Values estimated by a neural network for real and hypothetical materials (not first-principles results):

[ML-r2SCAN+U] La2CoMnO6 (space group P21/c), neutral O vacancy, O-rich: formation energy = 4.1 eV
[ML-DFT (r2SCAN)] Li2Ca7Ta2W2O18 (space group R-3c), neutral Ca vacancy, Ca-rich: formation energy = 3.0 eV
[ML-r2SCAN+U] BaMg2(PO4)2 (space group I41/acd), neutral O vacancy, O-rich: formation energy = 5.2 eV
[ML-DFT (r2SCAN)] YBi2RuO8 (space group Cmmm), neutral O vacancy, O-rich: formation energy = 1.3 eV
[ML-r2SCAN+U] Mg3TeO6 (space group R3), neutral Mg vacancy, Mg-rich: formation energy = 9.9 eV
[ML-r2SCAN+rVV10] RbSi2S4 (space group P-1), neutral S vacancy, S-rich: formation energy = 2.1 eV
[ML-DFT (r2SCAN)] Ru2As3 (space group P63/mmc), neutral Ru vacancy, Ru-rich: formation energy = 1.0 eV
[ML-r2SCAN+rVV10] Mg2BeTe3 (space group Cc), neutral Te vacancy, Te-rich: formation energy = 3.8 eV
[ML-DFT (r2SCAN)] Mo5N4 (space group Pmmn, no. 59), neutral N-site vacancy, N-rich: formation energy = 1.6 eV
[ML-r2SCAN+rVV10] ordered Sb2Te0.5Se2.5 (space group P21, no. 4), neutral Se-site vacancy, Se-rich: formation energy = 1.5 eV
[ML-DFT (r2SCAN)] Mg6Bi2N (space group Fm-3m, no. 225), neutral Mg-site vacancy, Mg-rich: formation energy = -0.2 eV
[ML-r2SCAN+rVV10] La21RuRh2I36 (space group P2/m, no. 10), neutral La-site vacancy, La-rich: formation energy = 1.6 eV
[ML-DFT (r2SCAN)] C12H18O2S (space group P-1), neutral H vacancy, H-rich: formation energy = 1.7 eV
[ML-DFT (r2SCAN)] InTa2N2 (space group P-3, no. 147), neutral Ta-site vacancy, Ta-rich: formation energy = 2.6 eV
[ML-DFT (r2SCAN)] Sr11Mo2Si10 (space group C2/m), neutral Si vacancy, Si-rich: formation energy = 1.9 eV
[ML-DFT (r2SCAN)] LaAlO3 (space group Pnma, no. 62), neutral Al-site vacancy, Al-rich: formation energy = 13.1 eV
[ML-DFT (r2SCAN)] La3Y (space group C2/m, no. 12), neutral Y-site vacancy, Y-rich: formation energy = 1.5 eV
[ML-DFT (r2SCAN)] Sc4Si2N (space group I4/mmm), neutral N vacancy, N-rich: formation energy = 4.0 eV
[ML-r2SCAN+rVV10] Tb2RhSi2P (space group Fddd), neutral Tb vacancy, Tb-rich: formation energy = 5.0 eV
[ML-r2SCAN+rVV10] Ba7SbO8 (space group Fm-3m, no. 225), neutral O-site vacancy, O-rich: formation energy = 4.8 eV
[ML-r2SCAN+rVV10] ordered AlSb0.5P0.5 (space group I-42d, no. 122), neutral P-site vacancy, P-rich: formation energy = 4.3 eV
[ML-DFT (r2SCAN)] CPtZn (space group Pnma, no. 62), neutral C-site vacancy, C-rich: formation energy = 0.6 eV
[ML-DFT (r2SCAN)] MgPt5Ga (space group P4/mmm, no. 123), neutral Mg-site vacancy, Mg-rich: formation energy = 3.6 eV
[ML-r2SCAN+U] MgPt2O5 (space group Pbcn, no. 60), neutral Pt-site vacancy, Pt-rich: formation energy = 4.9 eV
[ML-r2SCAN+rVV10] Ba4AsNTe (space group Cmcm, no. 63), neutral N-site vacancy, N-rich: formation energy = 1.9 eV
[ML-DFT (r2SCAN)] V3Pd2C2 (space group R-3m, no. 166), neutral Pd-site vacancy, Pd-rich: formation energy = 1.3 eV
[ML-DFT (r2SCAN)] Sc2GeBS2 (space group P4/mbm, no. 127), neutral S-site vacancy, S-rich: formation energy = 3.7 eV
[ML-DFT (r2SCAN)] Sc5Be2Ga3O14 (space group P2/m, no. 10), neutral O-site vacancy, O-rich: formation energy = 4.9 eV
[ML-DFT (r2SCAN)] AlMo(PO4)3 (space group P21/c, no. 14), neutral O-site vacancy, O-rich: formation energy = 3.2 eV
[ML-DFT (r2SCAN)] In5Bi7Te8Pb4 (space group Pmm2), neutral In vacancy, In-rich: formation energy = 0.6 eV
[ML-DFT (r2SCAN)] SrHfN2 (space group R-3m), neutral N vacancy, N-rich: formation energy = 2.8 eV
[ML-r2SCAN+rVV10] ZrCaS3 (space group Pnma), neutral Ca vacancy, Ca-rich: formation energy = 6.8 eV